Properties predicted by machine learning for materials that may not exist (not calculations):

orthorhombic Ba₈Cu₃NiO₁₂ (Immm)
functional: ML-PBEsol+U
remark: without LO-TO splitting
ω_max(Γ): 553 1/cm

tetragonal LaScTi₄ (I4/mmm)
functional: ML-r²SCAN
remark: without LO-TO splitting
ω_max(Γ): 255 1/cm

rhombohedral In₂MgTe₄ (R3̄m)
functional: ML-r2SCAN+rVV10
remark: without LO-TO splitting
ω_max(Γ): 241 1/cm

orthorhombic As₂O₇Pb₂ (Imma)
functional: ML-r²SCAN
remark: without LO-TO splitting
ω_max(Γ): 730 1/cm

trigonal Bi₄Ga₂Pd₂Pt₁₁ (P321)
functional: ML-r²SCAN
remark: without LO-TO splitting
ω_max(Γ): 212 1/cm

monoclinic AsO₂ (P2₁/m)
functional: ML-HSE
remark: without LO-TO splitting
ω_max(Γ): 965 1/cm

tetragonal F₂InMoO (P4/mmm)
functional: ML-r2SCAN+U+rVV10
remark: without LO-TO splitting
ω_max(Γ): 563 1/cm

monoclinic Bi₄K₃O₂₅SbW₆ (P2₁/c)
functional: ML-r²SCAN
remark: without LO-TO splitting
ω_max(Γ): 918 1/cm

Sr3Dy4O9 (R3)
functional: ML-r²SCAN
remark: without LO-TO splitting
ω_max(Γ): 641 1/cm

orthorhombic CsMgO₄V (Pnma)
functional: ML-r²SCAN
remark: without LO-TO splitting
ω_max(Γ): 966 1/cm

monoclinic Ge₄O₆Si (Cc)
functional: ML-r2SCAN+rVV10
remark: without LO-TO splitting
ω_max(Γ): 977 1/cm

monoclinic O₄TbV (C2/c)
functional: ML-r²SCAN
remark: without LO-TO splitting
ω_max(Γ): 884 1/cm

tetragonal Mn₂O₈RaV₂ (I4₁/acd)
functional: ML-r2SCAN+U
remark: without LO-TO splitting
ω_max(Γ): 893 1/cm

trigonal H₂SSiTh₂ (P3̄m1)
functional: ML-r²SCAN
remark: without LO-TO splitting
ω_max(Γ): 923 1/cm

trigonal Al₆As₂F₂₇W (P3̄m1)
functional: ML-r2SCAN+U
remark: without LO-TO splitting
ω_max(Γ): 789 1/cm

orthorhombic BClO₄Te (C222₁)
functional: ML-r²SCAN
remark: without LO-TO splitting
ω_max(Γ): 1267 1/cm

Sr2ScAlS5 (Cmc21)
functional: ML-r²SCAN
remark: without LO-TO splitting
ω_max(Γ): 513 1/cm

orthorhombic FeKSe₂ (Cmc2₁)
functional: ML-r2SCAN+rVV10
remark: without LO-TO splitting
ω_max(Γ): 309 1/cm

monoclinic CuO₆WZn₂ (C2/c)
functional: ML-r²SCAN
remark: without LO-TO splitting
ω_max(Γ): 833 1/cm

monoclinic Ta₆Te (C2/c)
functional: ML-r²SCAN
remark: without LO-TO splitting
ω_max(Γ): 243 1/cm

triclinic SeSiTe (P1)
functional: ML-r2SCAN+rVV10
remark: without LO-TO splitting
ω_max(Γ): 454 1/cm

monoclinic GeIn₂Li₂S₆ (Cc)
functional: ML-r²SCAN
remark: without LO-TO splitting
ω_max(Γ): 428 1/cm

orthorhombic AsPVW (Pmn2₁)
functional: ML-r²SCAN
remark: without LO-TO splitting
ω_max(Γ): 415 1/cm

orthorhombic AgBaHoTe₃ (Cmcm)
functional: ML-r2SCAN+rVV10
remark: without LO-TO splitting
ω_max(Γ): 147 1/cm